Estimated by a model fitted to DFT

compound	space group	system	method	result
beta-gallia	No. 12	W_Ga–Zn_Ga complex	surrogate HSE06	binding energy Eb (energy released on pairing) for W_Ga (q = +1) + Zn_Ga (q = -1) ⇌ (W_Ga–Zn_Ga) (q = 0) 0.49 eV
α-quartz silicon dioxide	No. 154	Mg_Si–Va_Si complex	ML-estimated HSE06	binding energy Eb (energy released on pairing) for neutral defects 3.58 eV
o-hafnium dioxide	No. 29	Hf_O–N_O complex	estimated HSE06	binding energy Eb (energy released on pairing) for Hf_O (q = +1) + N_O (q = -1) ⇌ (Hf_O–N_O) (q = 0) 1.13 eV
h-boron nitride	-	C_N–Zr_B complex	ML-predicted HSE06	binding energy Eb (energy released on pairing) for C_N (q = -1) + Zr_B (q = 0) ⇌ (C_N–Zr_B) (q = -1) 0.49 eV
2H-MoS2	P63/mmc	Mo on S's site next to a vacancy of S	surrogate HSE06	binding energy Eb (energy released on pairing) for neutral defects 0.69 eV
zinc-blende indium(III) phosphide	No. 216	W_In–Zn_In complex	surrogate HSE06	binding energy Eb (energy released on pairing) for neutral defects 1.61 eV
CuAu-I ordered In0.5Ga0.5As	-	N_As–O_As complex, compositionally ordered alloy	ML-predicted HSE06	binding energy Eb (energy released on pairing) for N_As (q = 0) + O_As (q = +1) ⇌ (N_As–O_As) (q = +1) 0.13 eV
4H-carborundum	-	B_C–Cl_i complex	ML-predicted HSE06	binding energy Eb (energy released on pairing) for B_C (q = -1) + Cl_i (q = +1) ⇌ (B_C–Cl_i) (q = 0) 1.45 eV
rhombohedral lanthanum aluminum oxide	No. 167	Cd_La–S_O complex	ML-predicted HSE06	binding energy Eb (energy released on pairing) for neutral defects 1.34 eV
zinc-blende gallium(III) arsenide	-	W_Ga–Va_As complex	surrogate HSE06	binding energy Eb (energy released on pairing) for W_Ga (q = +1) + Va_As (q = +1) ⇌ (W_Ga–Va_As) (q = +2) 1.03 eV
hexagonal gallium(III) nitride	-	Cu_Ga–Ga_i complex	ML-predicted HSE06	binding energy Eb (energy released on pairing) for neutral defects 6.64 eV
corundum (aluminium oxide)	-	Fe_Al–Li_Al complex	ML-estimated HSE06	binding energy Eb (energy released on pairing) for Fe_Al (q = 0) + Li_Al (q = 0) ⇌ (Fe_Al–Li_Al) (q = 0) 1.25 eV
bixbyite indium sesquioxide	No. 206	La_In–Li_i complex	ML-predicted HSE06	binding energy Eb (energy released on pairing) for La_In (q = 0) + Li_i (q = +1) ⇌ (La_In–Li_i) (q = +1) 0.07 eV
diamond cubic elemental silicon	-	Sc_Si–Sn_Si complex	ML-predicted HSE06	binding energy Eb (energy released on pairing) for EF at midgap 0 eV
monoclinic ZrO2	P21/c	Mg on Zr's site next to P on O's site	estimated HSE06	binding energy Eb (energy released on pairing) for Mg_Zr (q = -2) + P_O (q = +3) ⇌ (Mg_Zr–P_O) (q = +1) 2.68 eV
zinc-blende GaP	F-43m	Al on Ga's site next to Ta on Ga's site	ML-estimated HSE06	binding energy Eb (energy released on pairing) for Al_Ga (q = 0) + Ta_Ga (q = -1) ⇌ (Al_Ga–Ta_Ga) (q = -1) 0.05 eV